Estimated by a model fitted to DFT

Platinum hopping between interstitial positions in TeZn in F-43m (zinc-blende, charge state 0) was studied in ML-predicted DFT-r2SCAN, where its migration barrier equals 0.64 eV.

Li on Ga's site next to interstitial Co in zinc-blende GaAs in F-43m was studied in ML-DFT-HSE06 (remark: shallow levels aren't counted), where its transition level ε(0/-) measured from the VBM equals 0.07 eV.

Within ML-estimated DFT-HSE06, the complex formed by fluorine in an interstitial position and an iron-for-lanthanum substitution (Fᵢ–Fe_La) in A-La₂O₃ is found to have a binding energy of the complex (positive = bound) for neutral defects of 0.62 eV.

Within estimated DFT-r2SCAN, phosphorus-vacancy-assisted migration of phosphorus-site carbon in InP in F-43m (zinc-blende, charge state 0) is found to have a migration barrier of 2.21 eV.

Within surrogate DFT-HSE06, O on N's site next to interstitial Co in Si2N2O in Cmc21 (remark: shallow levels aren't counted) is found to have a transition level ε(-/2-) measured from the VBM of 5.33 eV.

Within estimated DFT-HSE06, the complex formed by an indium-for-silicon substitution and an arsenic-for-silicon substitution (InSi–AsSi) in 4H-CSi (remark: shallow levels aren't counted) is found to have a transition level ε(+/0) measured from the VBM of 0.02 eV.

Within ML-predicted DFT-HSE06, the complex formed by a selenium-for-oxygen substitution and a germanium-on-oxygen antisite (SeO–GeO) in rutile GeO₂ is found to have a binding energy of the complex (positive = bound) for neutral defects of 0.99 eV.

Within ML-predicted DFT-HSE06, the complex formed by a vanadium-for-silicon substitution and a tin-for-silicon substitution in zinc-blende GeSi in F-43m (alloy with ordered site occupancy) (remark: shallow levels aren't counted) is found to have a transition level ε(0/-) measured from the VBM of 0.66 eV.

Within estimated DFT-HSE06, the complex formed by beryllium in an interstitial position and a monovacancy (Beᵢ–v_Si) in diamond cubic Si in Fd-3m (remark: shallow levels aren't counted) is found to have a transition level ε(+/0) measured down from the CBM of 0.79 eV.

The complex formed by hydrogen in an interstitial position and vanadium on a lattice site in cubic diamond (C) was studied in ML-DFT-HSE06, where its binding energy of the complex (positive = bound) for neutral defects equals 1.9 eV.

Within estimated DFT-HSE06, Al on Ga's site next to Sr on Ga's site in wurtzite GaN in P63mc is found to have a binding energy of the complex (positive = bound) for (Al_Ga–Sr_Ga)⁻ formed from Al_Ga⁰ + Sr_Ga⁻ of 0.08 eV.

Ge on Ga's site next to interstitial Ga in β-Ga2O3 in C2/m was studied in ML-predicted DFT-HSE06 (remark: shallow levels aren't counted), where its transition level ε(4+/2+) measured down from the CBM equals 1.07 eV.